{"compound": "ML GaSe in contact with Os(0001)", "method": "ML-r2SCAN+rVV10", "Wad (unrelaxed) [J/m²]": 0.98}
{"compound": "Ag2SeO4", "space_group": "Fddd, No. 70", "system": "Ag_i", "method": "ML-r2SCAN with HSE06 band edges", "remark": "further charges may be stable", "transition level ε(+1/0) measured from the VBM [eV]": 2.05}
{"compound": "amorphous SiO2/HfO2 stack with an oxide layer whose cations are 50% cerium and 50% thulium", "method": "ML-r2SCAN", "remark": "a learned potential made the glass; this method failed a lab check; the HfO2 is largely crystalline", "Vt shift [V]": -0.381}
{"compound": "Mg4InGaAs2S4", "space_group": "Cm, No. 8", "system": "(010) face", "method": "ML-r2SCAN+rVV10", "specific surface energy [J/m²]": 0.72}
{"compound": "a-Zr0.9La0.1O1.95/ML WSe2 heterojunction", "method": "ML-r2SCAN with hybrid band edges", "remark": "a learned potential made the glass; this method failed a lab check", "conduction-band offset (Zr0.9La0.1O1.95 minus WSe2) [eV]": 1.37}
{"compound": "Sr3Ge2Zn2P4", "space_group": "P-3m1, No. 164", "method": "ML-r2SCAN", "predicted band gap [eV]": 0.00}
{"compound": "Sc2RhZn3Ge4", "space_group": "P-4m2", "method": "ML-r2SCAN", "modulus of rigidity [GPa]": 26.3}
{"compound": "MnIr2Au2Si", "space_group": "P4mm, No. 99", "method": "ML-r2SCAN", "formation energy [eV per atom]": -0.33}
{"compound": "BaSr3Th4O12", "space_group": "I4mm, No. 107", "system": "vacancy-mediated O self-diffusion, ion charge: -2, path: the easiest", "method": "ML-r2SCAN on a learned potential's paths", "migration energy barrier [eV]": 0.68}
{"compound": "Ge6SiO8", "space_group": "P6_3mc, No. 186", "method": "ML-r2SCAN", "predicted band gap [eV]": 2.94}
{"compound": "amorphous Te39Ge37Sb24", "method": "an ML model of a learned potential", "density ρ [g cm⁻³]": 5.62}
{"compound": "CH4LiN3", "space_group": "P2_1/c, No. 14", "method": "ML-r2SCAN, without spin-orbit coupling, over all directions", "electron effective mass m* [m_e]": 0.96}
{"compound": "Lu6Hf2TiS15", "space_group": "C2/m, No. 12", "method": "ML-r2SCAN", "modulus of rigidity [GPa]": 28.0}
{"compound": "two-layer YS2 slab", "method": "ML-r2SCAN+rVV10", "remark": "this method failed a lab check", "work of separation [J/m²]": 0.364}
{"compound": "face-centered cubic Rh", "system": "dilute Si impurity", "method": "ML-r2SCAN", "heat of solution with respect to the pure elemental solute [eV]": -1.57}
{"compound": "amorphous SiO2/HfO2 stack with an oxide layer whose cations are 75% terbium and 25% lithium", "method": "ML-r2SCAN", "remark": "a learned potential made the glass; this method failed a lab check; the HfO2 is largely crystalline", "Vt shift [V]": -0.589}
{"compound": "SrYNiTaO6", "space_group": "Pc, No. 7", "method": "ML-r2SCAN+U", "remark": "without LO-TO splitting", "top zone-centre optical mode [cm-1]": 786}
{"compound": "Pb/a-HfSiO4 stack, with 7 O/nm² at the interface", "method": "ML-r2SCAN", "remark": "a learned potential made the glass", "W_sep (unrelaxed) [J/m²]": 1.86}
{"compound": "amorphous SiO2–Ta2O5–Y2O3–B2O3 (68.4 mol% SiO2, 16.4 mol% Ta2O5, 11.2 mol% Y2O3, 3.9 mol% B2O3)", "method": "ML-r2SCAN with HSE06's shift", "remark": "a learned potential made the glass; this method failed a lab check", "predicted Tauc band gap [eV]": 5.32}
{"compound": "LaZn5(0001)/triclinic HfZrO4(001) [baddeleyite (001)] junction", "method": "ML-r2SCAN+rVV10", "remark": "this method failed a lab check", "work of separation [J/m²]": 1.37}
{"compound": "amorphous HfO2–Al2O3–P2O5 (67.5 mol% HfO2, 21.2 mol% Al2O3, 11.3 mol% P2O5)", "method": "ML-r2SCAN with HSE06's shift", "remark": "a learned potential made the glass; this method failed a lab check", "predicted Tauc band gap [eV]": 5.86}
{"compound": "Os(0001)/BiGaO3(100) junction", "method": "ML-r2SCAN+rVV10", "remark": "this method failed a lab check", "work of separation [J/m²]": 1.70}
{"compound": "Sr3Cd/a-HfSiO4 stack", "method": "ML-r2SCAN", "remark": "a learned potential made the glass", "W_sep (unrelaxed) [J/m²]": 2.51}
{"compound": "Sc3In16Co10Sn", "space_group": "R-3m", "method": "ML-r2SCAN", "formation energy [eV per atom]": -0.07}